| formula | symmetry | system | method | remark | result |
|---|---|---|---|---|---|
| amorphous Ge24Al11S65 | - | - | an ML model of a learned potential | - | density ρ 2.51 g/cm^3 |
| Mn | I-43m | dilute In solute | ML-r2SCAN | - | E_sol relative to the pure solute element -0.15 eV |
| Rb2AgVS4 | No. 70 | - | ML-r2SCAN+rVV10 | - | predicted bandgap 1.53 eV |
| β-AlGaO3/β-Al0.75In0.5Ga0.75O3 interface on a (−201) β-AlGaO3 substrate | - | - | an ML model of a dielectric-dependent hybrid with spin–orbit coupling | this method failed a lab check | CBO (β-Al0.75In0.5Ga0.75O3 − β-AlGaO3) -0.80 eV |
| monolayer BiOCl on TiSe2 | - | - | ML-r2SCAN+rVV10 with HSE06 band edges | this method failed a lab check | electron barrier height 0.79 eV |
| Ho2Cr3Ni | No. 194 | - | ML-r2SCAN | 4f levels left out | predicted bandgap 0.00 eV |
| KAg2Cl3 | No. 164 | - | ML-r2SCAN+rVV10 | - | hole mass 2.38 mₑ |
| Al18InGe2 | No. 166 | - | ML-r2SCAN | - | intrinsic resistivity at 300 K 6.8 μΩ-cm |
| Si2S | No. 63 | - | ML-HSE06 | - | hole mass 0.313 mₑ |
| Mg4HfAu5 | No. 123 | (103)-oriented surface | ML-r2SCAN | - | E_vac − E_F 4.03 eV |
| film of Si3N4 (10-10) (P31c) on LaFeO3 (100) (Pnma) | - | - | ML-r2SCAN+rVV10 with HSE06 band edges | - | VBO (Si3N4 − LaFeO3) 1.34 eV |
| Y2ScAg3Te3S3 | No. 4 | - | ML-r2SCAN+rVV10 | - | conduction-band effective mass 1.10 mₑ |
| ZrV2Fe9 | No. 166 | (11-20)-oriented surface | ML-RPBE | - | OH adsorption energy (RPBE) -1.49 eV |
| Cs2ZrCl6 (111) (Fm-3m)/Ru (10-10) (P63/mmc) stack | - | - | ML-r2SCAN+rVV10 | this method failed a lab check | work of interfacial separation 0.74 J/m^2 |
| CsNdS2 | No. 166 | (10-11)-oriented surface | ML-r2SCAN+rVV10 | - | surface formation energy 0.62 J/m^2 |
| amorphous Si0.54Zn0.23Ti0.23O1.77 | - | - | ML-HSE06 | a learned potential made the glass | predicted E_g including tail states 4.55 eV |